# A fitted model's guesses for possibly hypothetical materials (not calculations)

Calculations on Zr₅LiBi₃ [No. 193] with ML-r2SCAN yield a rigidity modulus of 57 GPa. Calculations on Nb(110) on a zabuyelite-structured Li₂CO₃(001) substrate with ML-r2SCAN+rVV10 with HSE06 band edges yield an electron barrier height of 2.72 eV. With ML-r2SCAN and HSE06, we obtain for BaBe15Ni6Te18Se4 [P212121] a total (electronic + ionic) dielectric constant of 11.1. Calculations on migration of the O vacancy in Rb₂SiOSe₂ [No. 12] (ion charge: -2, path: the easiest) with ML-r2SCAN on a learned potential's paths yield a diffusion barrier of 0.72 eV.